# Surrogate-model predictions for real and hypothetical materials (not first-principles results)

| compound | space group | method | remark | top zone-centre optical mode [cm⁻¹] |
|---|---|---|---|---|
| NiPt3B | C2/m | ML-DFT (r2SCAN) | without LO-TO splitting | 614 |
| RaSrMn2O6 | Fm-3m | ML-r2SCAN+U | without LO-TO splitting | 680 |
| Ba7SrRu2O12 | R-3 | ML-PBE0 | without LO-TO splitting | 610 |
| BaSr2F8 | I-4 | ML-DFT (r2SCAN) | without LO-TO splitting | 382 |